Compound	Space group	Case	Method	Remark	Result
crystalline MoZr gate on a-ZrO2	-	-	ML-r²SCAN	a learned potential made the glass; this method failed a lab check	effective work function 3.62 eV
monolayer Bi2Te3 on Td-WTe2	-	-	ML-r2SCAN+rVV10 with HSE06 band edges	this method failed a lab check	electron barrier -0.25 eV
NiTe2 contact to SnS monolayer	-	-	ML-r2SCAN+rVV10 with HSE06 band edges	this method failed a lab check	electron barrier 1.24 eV
Se2Ru2Si(10-10) surface	P-6	-	ML-r²SCAN	-	work function 4.88 eV
V4Ag11O16	P1	neutral vacant oxygen site (Va_O), at the O-rich extreme	ML-r2SCAN+U	-	formation energy 1.48 eV
interface of GaAs with InAs1−xPx (x = 0.1875) (substrate: In0.5Ga0.5As(001))	-	-	ML-HSE06+SOC	this method failed a lab check	electron barrier from the first layer into the second -0.31 eV
Sc7TeS7	I4mm	-	ML-r²SCAN	-	shear modulus 56 GPa
YS6	Pbca	-	ML-r2SCAN+rVV10	-	mean electron effective mass 1.28 electron masses
Zn6Ba2Ge3	P-62m	-	ML-r2SCAN, from the Fermi surface	-	mean plasma frequency 2.64 eV
Pt15In40Al6La9	Immm	-	ML-r²SCAN	-	shear modulus 41.4 GPa
Si2CN4	Aea2	silicon on the nitrogen site (SiN)	ML-HSE	further charges may be stable	transition level above valence band (0/-1) 3.73 eV
C16H38N4O4	P2/c	-	ML-r²SCAN	-	mean electron effective mass 3.4 electron masses
Au3Ba6Sb	Amm2	-	ML-r²SCAN	-	plasma frequency 1.49 eV
CuYTe2	P3m1	zirconium atom occupying an yttrium lattice site (ZrY)	ML-r2SCAN+rVV10 with HSE06 band edges	further charges may be stable	transition level above valence band (+1/0) 0.67 eV
TiIr3Ni2	P-3m1	(11-20) surface	ML-r²SCAN	-	adsorption energy of F by r2SCAN -1.35 eV
Cu6PtSe8	Immm	-	ML-r2SCAN+U	-	estimated band gap 0.00 eV
melt-quenched amorphous Ge8Si31Te22Se39 (at.%)	-	-	ML-r2SCAN+rVV10	a learned potential made the glass	Young's modulus 17.1 GPa
interface of AlSb with In0.375Al0.4375Ga0.1875As0.4375Sb0.5625 (substrate: GaAs(001))	-	-	ML-HSE06+SOC	this method failed a lab check	hole barrier from the first layer into the second 0.05 eV
Ca4Al2Co5B4Rh5	Pmmn	-	ML-r²SCAN	without LO-TO splitting	highest zone-center phonon frequency 653 cm⁻¹
W(110)/rock salt-type NaF(110) interface	-	-	ML-r2SCAN+rVV10 with HSE06 band edges	-	electron barrier 2.53 eV
melt-quenched amorphous As44Sb14Se42 (at.%)	-	-	ML-r2SCAN+rVV10	a learned potential made the glass	formation energy -0.02 eV/atom
crystalline NbVC2 gate on a-ZrO2	-	-	ML-r²SCAN	a learned potential made the glass; this method failed a lab check	effective work function 4.17 eV
RaSr4Cd2Cl14	P321	Se on Cl's site	ML-HSE	further charges may be stable	transition level above valence band (0/-1) 2.25 eV
germanium oxide (GeO2)	Pnma	(013) facet	ML-r2SCAN+U	-	surface energy 0.89 J/m²